Predictions of a model fitted to DFT for materials that may not exist (not first-principles results):

Task: estimate the ML-r2SCAN+rVV10 result for CuZn(110) on LaAlO3(10−10) (rhombohedral perovskite structure) (remark: this method failed a lab check).
Answer: work of separation 0.81 J m⁻²

Task: estimate the ML-G0W0 with spin-orbit coupling result for Ho3MnGa3S10 (P-1) (remark: 4f levels left out).
Answer: predicted band gap 2.95 eV

Q: What does ML-r2SCAN+rVV10 give for a (001)-oriented surface of Cu2ZnSnTe2S2 (C2, #5)?
A: The surface energy σ is 0.54 J m⁻².

Q: What does ML-r2SCAN+U give for Y2ZnMnO6 (P21/c, #14)?
A: The effective mass of holes is 2.60 m₀.